{"compound": "Si₀.₆Be₀.₄O₀.₉₇N₀.₄₂ on a Si substrate", "method": "ML-r²SCAN with hybrid band edges", "remark": "a learned potential made the glass; this method failed a lab check", "electron tunneling barrier [eV]": 2.41}
{"compound": "Rh₁₆Ni₁₃", "space_group": "I4̄3m", "system": "(110) face", "method": "ML-RPBE", "RPBE ΔE_ads(*S) [eV]": -1.93}